Estimates, from a fitted model

ML-estimated bandgap [eV]
Pb0.2Mg0.8S is 2.62
Ca₃Si₀.₆Ge₀.₄O (Imma) is 0.82
BrH₂HoO₅ (P2₁) is 4.88
NaSc₀.₀₈Y₀.₉₂P₂S₆ is 2.73
BaP7Si4Y is 1.56
Hf₀.₉O₂Zr₀.₁ (P2₁/c) is 5.47
BTe is 2.11
GaO₆RbTe₂ is 4.04